{"formula": "AgPt3", "sg": "Pm-3m, no. 221", "case": "neutral silver vacancy defect, Ag-rich conditions", "xc": "ML-r2SCAN", "ΔM_net [Bohr magnetons]": 0.00}
{"formula": "ScZnAsSe", "sg": "R-3m", "xc": "ML-r2SCAN+rVV10", "θD [K]": 258}
{"formula": "Ca2GaSi2", "sg": "P4/m, no. 83", "xc": "ML-r2SCAN", "longitudinal wave speed cL [km/s]": 5.96}
{"formula": "Ba2Y2NiCr2O12", "sg": "R-3m, no. 166", "xc": "ML-r2SCAN+U shifted to the HSE06 gap", "Abbe number (νd)": 9.9}
{"formula": "Pd2CuZn", "sg": "P4/mmm, no. 123", "xc": "ML-r2SCAN", "θD [K]": 326}
{"formula": "HoTl3Sn2P4Pd14", "sg": "I4/mmm", "xc": "ML-r2SCAN", "ρ_calc [g/cm3]": 10.2}
{"formula": "Ba5Y3In3O14", "sg": "Cmc21", "xc": "ML-r2SCAN shifted to the HSE06 gap", "RI (long-wavelength limit)": 1.94}
{"formula": "TaRe5GeTe10", "sg": "P21/c, no. 14", "xc": "ML-r2SCAN+rVV10", "mean acoustic wave velocity [km/s]": 1.96}
{"formula": "ScCo3N", "sg": "Pm-3m, no. 221", "xc": "ML-r2SCAN", "θD [K]": 563}
{"formula": "Na3Ca2Br3Cl4", "sg": "Immm, no. 71", "xc": "ML-r2SCAN+rVV10", "electron m* (∥ c) [m_e]": 0.48}
{"formula": "Hf2Al2V3IrPd7Au5", "sg": "I4mm, no. 107", "xc": "ML-r2SCAN", "imaginary part of the interband dielectric function at 5 eV": 8.32}
{"formula": "La3IrGa", "sg": "C2/m, no. 12", "xc": "ML-r2SCAN", "spin polarisation of the current [%]": 4}
{"formula": "V3Zn5Fe4", "sg": "Cm", "xc": "ML-r2SCAN", "first moment of the normalized phonon density of states [1/cm]": 187}
{"formula": "orthorhombic ScAlN2 (010) [wurtzite (10-10)] with a trigonal CaMg2As2 (0001) overlayer", "xc": "ML-r2SCAN+rVV10", "shortest nearest-neighbour distance across the interface [Å]": 2.07}
{"formula": "Sc3N2S", "sg": "P-3m1, no. 164", "xc": "ML-r2SCAN", "imaginary part of the interband dielectric function at 2 eV": 2.03}
{"formula": "IrSn2Co9", "sg": "R-3m, no. 166", "xc": "ML-r2SCAN", "rms Fermi velocity ⟨v_F²⟩^(1/2) [×10⁵ m/s]": 2.93}